ML-r²SCAN+rVV10 gives P-3m1 La2O2Se(0001) on P42/mnm HfO2(110) an interface dipole potential of -1.4 eV. ML-r²SCAN+rVV10 predicts that rock-salt erbium arsenide (100) on a cubic lutetium oxide (110) substrate has an interface dipole potential of 1.7 eV. ML-r²SCAN+rVV10 gives tetragonal titanium aluminide (001) on a silicon carbide (110) [F4̄3m] substrate an interface dipole potential of -0.3 eV. ML-r²SCAN+rVV10 predicts that Fm-3m GdSb(100) on R-3m RbDyO2(0001) has an interface dipole potential of 2.5 eV. ML-r²SCAN+rVV10 predicts that trigonal barium zincate (011̄2) on a cubic bismuth orthosilicate (100) substrate has an interface dipole potential of -1.2 eV. ML-r²SCAN+rVV10 predicts that I4/mcm Fe2B(101) on Cmc21 BaZnF4(010) has an interface dipole potential of 0.8 eV. ML-r²SCAN+rVV10 predicts that R-3 MgTiO3(0001) on I-42d CuBSe2(101) has an interface dipole potential of -1.6 eV. ML-r²SCAN+rVV10 predicts that trigonal tin disulfide (0001) on a xenotime terbium phosphate (100) substrate has an interface dipole potential of -0.2 eV. ML-r²SCAN+rVV10 predicts that rock-salt sodium iodide (100) on a cubic cadmium fluoride (111) substrate, lattice match 2 has an interface dipole potential of -0.3 eV. ML-r²SCAN+rVV10 predicts that R-3m NaTmS2(10-14) on Immm RbO(011), fit 2 has an interface dipole potential of 1.1 eV. ML-r²SCAN+rVV10 gives cubic sodium chloride (100) on a chalcopyrite-type CuPN₂(100) substrate, lattice match 3 an interface dipole potential of -0.9 eV. ML-r²SCAN+rVV10 gives hexagonal gallium nitride (112̄0) on a cubic gallium nitride (100) substrate an interface dipole potential of -1.7 eV. ML-r²SCAN+rVV10 predicts that fcc copper(110) on a half-Heusler lithium zinc phosphide (110) substrate has an interface dipole potential of 0.9 eV. ML-r²SCAN+rVV10 gives trigonal GST(0001) on a hexagonal copper scandium oxide (101̄0) substrate an interface dipole potential of 0.1 eV. ML-r²SCAN+rVV10 gives orthorhombic chromium monoboride (010) on a trigonal MgAl₂C₂(0001) substrate an interface dipole potential of 1.1 eV. ML-r²SCAN+rVV10 predicts that C15 ScNi₂(100) on a cubic silver oxide (100) substrate has an interface dipole potential of -0.9 eV.